Estimated by a model fitted to DFT

## Si(100) covered by Tb2O2Te(101)
ML-r²SCAN+rVV10 results
work of separation per unit area: 1.4 J m-2

## WTe2(001) covered by HgIn(11-20)
ML-r²SCAN+rVV10 results
work of separation per unit area: 0.55 J m-2

## film of Cu(001) on VN(001)
ML-r²SCAN+rVV10 results
remark: this method has passed no lab check, and failed one on pairs that react
interface separation energy: 1.87 J m-2

## film of Ru(0001) on SrVO3(110)
ML-r²SCAN+rVV10 results
remark: this method has passed no lab check, and failed one on pairs that react
interface separation energy: 1.57 J m-2

## Fm-3m LaSe(100) on P42/nmc HfO2(101)
ML-r²SCAN+rVV10 results
remark: this method failed a lab check: work of separation
work of separation per unit area: 1.18 J m-2

## BaSe3(100) covered by cubic ZnS(111)A
ML-r²SCAN+rVV10 results
work of separation per unit area: 0.65 J m-2

## WN(10-10) covered by W2B(211)
ML-r²SCAN+rVV10 results
work of separation per unit area: 2.96 J m-2

## P63/m Nb3Te4(10-10) on P3221 SiO2(10-10)
ML-r²SCAN+rVV10 results
remark: this method failed a lab check: work of separation
work of separation per unit area: 1.45 J m-2

## Li(100) covered by Pd(111)
ML-r²SCAN+rVV10 results
work of separation per unit area: 3.06 J m-2

## CoAl2O4(100) covered by monoclinic Al2O3(100)
ML-r²SCAN+rVV10 results
work of separation per unit area: 1.29 J m-2

## Pnma NiSi(001) on I4/mmm In(001)
ML-r²SCAN+rVV10 results
work of separation per unit area: 1.84 J m-2

## FeAl3Si2(110) covered by Fe3C(110)
ML-r²SCAN+rVV10 results
work of separation per unit area: 3.05 J m-2

## film of W(110) on RuO2(100)
ML-r²SCAN+rVV10 results
remark: this method has passed no lab check, and failed one on pairs that react
interface separation energy: 4.39 J m-2

## HfGeTe4(010) covered by Tc(0001)
ML-r²SCAN+rVV10 results
remark: this method failed a lab check: work of separation
work of separation per unit area: 1.77 J m-2

## BaAgSb(10-10) covered by V2AlC(0001)
ML-r²SCAN+rVV10 results
remark: this method failed a lab check: work of separation
work of separation per unit area: 1.75 J m-2

## K2Se(111) covered by Al(111)
ML-r²SCAN+rVV10 results
remark: this method failed a lab check: work of separation
work of separation per unit area: 0.43 J m-2